Rough figures, taken from calculations and perturbed at random

Q: What does approximate HSE06 give for the S-Lu pair (S(O)–Lu(Hf)) in monoclinic HfO2 [P21/c] (remark: a level of Lu_Hf–S_O may be missing)?
A: The (+3/+1) level relative to the valence band maximum is 1.01 eV.

Task: estimate the approximate HSE06 result for a silicon divacancy (V(Si)–V(Si)) in 4H-SiC [P63mc] (remark: v_Si–v_Si(-1) can rearrange into a lower defect; the host may rearrange around v_Si–v_Si(-1); v_Si can rearrange into a lower defect).
Answer: binding energy E_b ((V(Si)–V(Si))[-1] from V(Si)[-1] + V(Si)[0], energy released on pairing) 0.11 eV

Q: What does approximate HSE06 give for the H-vacancy pair (H(i)–V(O)) in alpha-Al2O3 (remark: the atom fills the vacancy)?
A: The binding energy E_b ((V(O)–H(i))[+1] from V(O)[0] + H(i)[+1], energy released on pairing) is 3.16 eV.